Approximate values from a learned model for known or invented materials (not first-principles results).

| compound | space group | case | functional | remark | result |
|---|---|---|---|---|---|
| MoN on GaN(10-10) | - | - | ML-r²SCAN | - | interfacial energy -1.80 J m⁻² |
| Y4Mn27AgRu6Rh4 | No. 25 | - | ML-r²SCAN | - | formation energy per atom -0.17 eV per atom |
| SbTe3 | No. 229 | - | ML-r2SCAN+rVV10 | - | bulk modulus B_0 56 GPa |
| NiV2O6 | No. 150 | - | ML-r2SCAN+U | - | average electron effective mass 3.0 mₑ |
| Mg6HgMo4Se3S11 | No. 2 | - | ML-r2SCAN+rVV10 | - | m_h 1.64 mₑ |
| TbMg(111) [Pm-3m]/TiO2(100) [P4_2/mnm] interface | - | - | ML-r2SCAN+rVV10 with HSE06 band edges | this method failed a lab check; 4f levels left out | Schottky barrier to the conduction band 0.44 eV |
| Hf2Mn3W3O16 | No. 123 | substitutional Ga impurity at the Mn site (GaMn) | an ML model of the study of a defect (r2SCAN, against HSE06's band edges, with one trapped carrier's self-interaction removed) | further charges may be stable | defect formation energy E_f (E_F at midgap, most favorable chemical potentials) 0.32 eV |
| AlGeO3(10-10) | No. 162 | from the bulk band edges | ML-r²SCAN | - | VBM depth below vacuum 6.94 eV |
| YPtAlS5 | Pbam | (100) surface | ML-r²SCAN | - | VBM depth below vacuum 5.93 eV |
| Sr2GeO4 | No. 14 | Sr interstitial (Sr_i) | ML-r2SCAN with HSE06 band edges | further charges may be stable | transition level ε(+/0) measured from the VBM 4.68 eV |
| Cd0.25Zn0.75Te/Cd0.1875Zn0.8125Te heterojunction, strained to Hg0.6875Cd0.3125Se (001) | - | - | ML-HSE06+SOC | this method failed a lab check | VBM of Zn0.75Cd0.25Te relative to Zn0.8125Cd0.1875Te 0.00 eV |
| Te4Pd3PtSe12 | No. 115 | - | ML-r²SCAN | - | plasma energy 2.12 eV |